Estimates, from a fitted model

Columns: ML-estimated fundamental band gap [eV]; ML-estimated highest zone-centre phonon frequency [cm⁻¹]; ML-estimated modulus of rigidity [GPa]
Sn0.98TePb0.02 is 0.19, 43.5, 21.7
Bi0.94Sb1.06O2S is 1.66, 543, 28.5
rhombohedral P0.8O0.2 (#166) is 1.62, 844, 19.0
Rb2Yb4Mg2HgSe10 is 1.68, 253, 19.6
Ag2Zn0.9Cd0.1SiTe4 is 1.57, 351, 16.6
SnTe0.98S0.02 is 0.23, 50.2, 21.3
Tb(AgTe)3 is 0.60, 163, 16.4
Na0.32AsPSe3 is 1.96, 449, 10.5